## trigonal Rb2Y2TeS3 in P3m1, no. 156
ML-r²SCAN+rVV10 results
hole mass: 0.70 m_e

## tetragonal Rb4Ag8Sn3Br2Cl18 in I-4, no. 82
ML-r²SCAN+rVV10 results
hole mass: 1.63 m_e

## tetragonal TmBi2O4I in P4/mmm, no. 123
ML-r²SCAN+rVV10 results
hole mass: 0.73 m_e

## trigonal Cs3Cd2NiF9 in P-3m1, no. 164
ML-DFT-r2SCAN results
hole mass: 2.52 m_e

## triclinic Si14H10I2O6V in P-1, no. 2
ML-r²SCAN+rVV10 results
hole mass: 11.0 m_e

## orthorhombic GdTeBr in Pmmn, no. 59
ML-r²SCAN+rVV10 results
hole mass: 0.57 m_e

## trigonal Cd6TeSe5 in P3m1, no. 156
ML-r²SCAN+rVV10 results
hole mass: 0.77 m_e

## cubic AgCu3Ta4O12 in Im-3, no. 204
ML-DFT-r2SCAN results
hole mass: 3.3 m_e

## monoclinic PdGeF6 in C2/m, no. 12
ML-r²SCAN+rVV10 results
hole mass: 15.3 m_e

## KScBi2Cl6 in R-3
ML-r²SCAN+rVV10 results
hole mass: 6.2 m_e

## monoclinic Ba3Fe2Sc2Al2O12 in P2_1, no. 4
ML-r²SCAN+U results
hole mass: 12.8 m_e

## monoclinic Cs4Li3Pu3PO12 in Pc, no. 7
ML-DFT-r2SCAN results
hole mass: 18.0 m_e

## C8H14CuN4O6 in P21
ML-r²SCAN+rVV10 results
hole mass: 17.4 m_e

## La3O2F5 in Pnma
ML-DFT-r2SCAN results
hole mass: 3.7 m_e

## triclinic C9H9ClO3 in P-1, no. 2
ML-r²SCAN+rVV10 results
hole mass: 7.6 m_e

## Ag3NbSe2S2 in Cmm2
ML-r²SCAN+rVV10 results
hole mass: 0.73 m_e